Estimates, from a fitted model

Columns: ML-estimated volume per atom [Å^3]; ML-estimated room-temperature thermal conductivity [W/mK]; ML-estimated Debye temperature [K]
Ca2ErMoSe6 | 24.5 0.9 229
ordered Mg$_{0.5}$Cd$_{0.5}$H$_2$Br$_2$O$_5$ | 14.06 1.2 251
RbNaSe | 30.8 1.3 203
DyMn3Si | 16.05 3.6 374
CsGaGeH$_2$O$_5$ | 14.25 1.8 303
HO$_2$Sm | 11.68 2.8 378
Ti$_{0.12}$Mo$_{2.88}$Si | 14.60 35 558
K3AgC4O4N4 | 16.93 1.2 222
K$_2$Se$_5$O$_{16}$ | 15.21 1.8 263
Sr$_2$FeNbO$_6$ (strontium iron niobate) | 12.49 3.4 480
RbFeTe2 | 34.1 1.8 151
Mn2Tl4As2SeS6 | 25.3 0.54 160
SrZn2B2O6 | 12.03 2.6 377
CdMo$_4$H$_6$C$_4$O$_2$ | 10.46 6.9 348
LaMn$_5$O$_6$ | 12.38 2.8 432
MgH$_2$SeO$_4$ | 10.82 2.2 428
Sc$_2$Si$_4$Rh$_3$ | 14.92 6.9 450
C8H5MoF2N3O | 11.45 2.5 272
Cs$_{1.2}$K$_{0.8}$HgO$_2$ | 25.4 1.1 151
Mn$_{16}$GeRu$_4$ | 13.13 6.7 399
Ho2SnFeO6 (P21/c) | 12.25 2.9 426
CaVO$_3$F | 13.05 2.9 434
Sr$_6$Nd$_2$Ti$_4$O$_{17}$ | 13.55 2.0 476
SrLa$_2$ZnS$_{0.25}$O$_{4.75}$ | 14.96 1.8 387
H$_8$MoTa$_3$N$_2$Cl$_4$O$_2$ | 13.67 1.9 243
K$_2$ZnCl$_4$(Na$_2$O)$_2$ | 21.3 1.1 279
NiH4CKO4 | 10.34 1.8 376
Hf$_3$Nb$_2$Si$_3$ (P6$_3$/mcm) | 17.23 21 392
BaEuAs$_2$ | 30.8 1.4 205
NaSi$_4$I$_9$O | 37.9 0.56 108
NbZn$_2$AsO$_6$ | 12.89 1.6 360
Ce$_{0.7}$Y$_{0.3}$O$_{1.925}$ | 13.30 7.9 462